Estimates for ideal, clean interfaces

Au(111) (Fm-3m) on WP2(021) (Cmc21) was studied in estimated r²SCAN+rVV10, where its work of separation equals 1.6 J/m².

Within estimated r²SCAN+rVV10, V2GaC(0001) (P63/mmc) on TaS2(0001) (P63/mmc) is found to have a work of separation of 3.3 J/m².

Ir(111) (Fm-3m) on Nb2Se3(10-1) (P21/m) was studied in estimated r²SCAN+rVV10, where its work of separation equals 1.7 J/m².

Within estimated r²SCAN+rVV10, NiSi2(111) (Fm-3m) on Ge2Sb2Te5(0001) (P-3m1) (remark: this method failed a lab check: work of separation) is found to have a work of separation of 0.5 J/m².

Within estimated r²SCAN+rVV10, I4/mcm Ta5Si3(110) on Pm-3m SrHg(111) is found to have a work of separation of 2.2 J/m².

TaB2(10-11) (P6/mmm) on TiRu(111) (Pm-3m) was studied in estimated r²SCAN+rVV10, where its work of separation equals 3.9 J/m².

Within estimated r²SCAN+rVV10, P-3m1 Ta2C(10-10) on Cmcm ZrSi(001) is found to have a work of separation of 4.3 J/m².

Cr3C2(101) (Pnma) on Nb2GaC(0001) (P63/mmc) was studied in estimated r²SCAN+rVV10, where its work of separation equals 5.2 J/m².

RuAl(110) on Ni2Si(100) (Co2Si structure) was studied in estimated r²SCAN+rVV10 (remark: this method has passed no lab check, and failed one on pairs that react), where its work of separation equals 3.8 J/m².

Within estimated r²SCAN+rVV10, Ga(111) (Cmce) on Ta2AlC(0001) (P63/mmc) is found to have a work of separation of 4 J/m².

Within estimated r²SCAN+rVV10, CaSnO3(10-14) (R-3) on Si(100) (Fd-3m) is found to have a work of separation of 1.8 J/m².

P21/m Ir4Si5(100) on I-42d CuInS2(101) was studied in estimated r²SCAN+rVV10 (remark: this method failed a lab check: work of separation), where its work of separation equals 1.3 J/m².

Ta3B2(110) (P4/mbm) on Pd2Si(0001) (P-62m) was studied in estimated r²SCAN+rVV10, where its work of separation equals 3.9 J/m².

Pm-3n Nb3Pt(110) on Fm-3m K2Te(111) was studied in estimated r²SCAN+rVV10 (remark: this method failed a lab check: work of separation), where its work of separation equals 1 J/m².

Within estimated r²SCAN+rVV10, Pr2O2Se(01-11) (P-3m1) on BaSnO3(100) (Pm-3m) is found to have a work of separation of 1.7 J/m².

Within estimated r²SCAN+rVV10, P21/c Pd7Se2(001) on Pm-3m ScPt(111) is found to have a work of separation of 3.7 J/m².